Estimates, from a fitted model

Table. ML-estimated forbidden gap [electronvolts].
Bi₂Pb₃S₉Te = 1.1
GdB(SbS4)2 = 2.0
Cu₂Mg₀.₇Cd₀.₃SnS₄ = 1.5
Bi₁.₄₁Sb₀.₅₉YO₄Cl = 2.2
Ca₀.₁₇₂₈Cu₁.₇₄₇₂N₀.₃O₀.₇₈ = 1.6
K₃N₆ClO₁₀ = 3.3
CaMn(AsO4)2 = 2.1
Eu₂Cu₂Bi₂P₂Se₁₁ = 1.3
Sr(AlS2)2 = 5.0
In₂FeS₃.₄₃Se₀.₅₇ = 1.3
Ag₂CdSnS₄ = 1.8
Pb₀.₈Ag₀.₂Se = 0.40
GaAs₀.₀₄Sb₀.₉₆ (space group F4̄3m, cubic) = 0.65
BaF₁.₅Cl₀.₅ = 8.4
Cs₂Cd₀.₂Mg₅.₈Se₇ = 3.3
La₀.₁Y₁.₉O₃ = 5.7
Tb₀.₉₉₅Ce₀.₀₀₅PO₄ = 8.3
Hf₀.₇Sn₀.₃Se₂ = 0.9
Al₄SnS₅.₂₅Se₁.₇₅ = 3.2
AgBi(BaSe3)2 = 1.0
C₂Se₀.₀₅S₂.₉₅ = 2.4
Sr2CuTe0.78W0.22O6 = 2.6
Rb2HgSe2(H2O)2 = 2.3
La₀.₉₈Ga₀.₀₂N₀.₉₄ = 1.3
PrZnNO = 2.5
Cu₃NbS₃.₇₇Se₀.₂₃ (space group P4̄3m, cubic) = 2.5
SnH₅CI₀.₃₆Br₂.₆₄Ta₂ = 2.2
Br3Tm = 5.1
CsAlSe₂ = 3.7
La₀.₅Eu₁.₅SeO₂ = 1.7
TlBa2Nb3O10 = 3.0
Ti3Ni3Sb4 (space group I-43d) = 0.09